interface of InxGa1−xSb (x = 0.375) with InxAl1−xSb (x = 0.6875), coherently strained to (001)-oriented InP; ML-HSE06 + SOC (remark: this method failed a lab check); CBM of In0.6875Al0.3125Sb relative to In0.375Ga0.625Sb: 0.05 eV
C30H35N3O4 (P1, #1); ML-r2SCAN+rVV10; predicted bandgap energy: 3.17 eV
CaZnO2 (Pnma); ML-HSE06, on the structure from r2SCAN; optical dielectric constant ε∞ calculated with HSE06: 3.74
KSc(SO4)2(001) surface (C2/m, #12), from the bulk band edges; ML-DFT-HSE06; ionization potential: 6.80 eV
I41/amd Sn(101) on P63mc CdSe(11-20); ML-r2SCAN+rVV10 (remark: this method failed a lab check); separation work: 0.53 J m-2
Rb3Cu(CN)4 (R3, #146); ML-DFT-r2SCAN (remark: without LO-TO splitting); top zone-centre optical mode: 2214 cm-1
LaHg2Sn2 (P4/nmm); ML-DFT-r2SCAN; predicted bandgap energy: 0.00 eV
Zn0.625Cd0.375Se/AlSb on GaAs(001); ML-HSE06 + SOC (remark: this method failed a lab check); CBM of AlSb relative to Zn0.625Cd0.375Se: 0.33 eV
C7H7IN2O (C2/c, #15), neutral oxygen vacancy, oxygen chemical potential at its upper limit; ML-DFT-r2SCAN; formation energy E_f: 2.87 eV
Sn (I41/amd, #141), dilute Ta solute; ML-DFT-r2SCAN; enthalpy of dissolution of the solute from its elemental form: 2.21 eV
BaAg2O2(101) surface (I41/amd, #141), from the bulk band edges; ML-DFT-HSE06; ionization potential: 4.23 eV
1L BiOI/Re(10-10); ML-r2SCAN+rVV10; Wad (unrelaxed): 0.81 J m-2
AcSc15Te16 (P-3m1, #164); ML-r2SCAN+rVV10; ΔHf: -1.36 eV/atom
a-Zr-Y-Al (36 at.% Y and 6 at.% Al, balance Zr); ML-DFT-r2SCAN (remark: a learned potential made the glass; the modulus is about 15% above a fully relaxed glass's); Young's modulus of elasticity: 54 GPa
HfPd6Au2(103) surface (P42/mnm, #136); ML-DFT-r2SCAN; work function φ: 4.78 eV
LiInHfTeSe6 (C2, #5); ML-r2SCAN+rVV10; ΔHf: -0.84 eV/atom